Surrogate-model predictions

According to ML-r2SCAN+rVV10, a film of rhombohedral Bi(01-12) on trigonal GaPO4(10-12) (remark: this method failed a lab check: work of separation) has a work of separation (WoS) of 0.8 J/m².

At the ML-r2SCAN+rVV10 level, a film of fcc Cu(110) on rhombohedral GeSb2Te4(0001) (remark: this method failed a lab check: work of separation) shows a work of separation (WoS) of 1.3 J/m².

At the ML-r2SCAN+rVV10 level, a film of NaTl-type LiGa(100) on cubic CdSe(100) (remark: this method failed a lab check: work of separation) shows a work of separation (WoS) of 1.4 J/m².

According to ML-r2SCAN+rVV10, a film of B2 ErMg(111) on cubic Na2S(111) (remark: this method failed a lab check: work of separation) has a work of separation (WoS) of 0.7 J/m².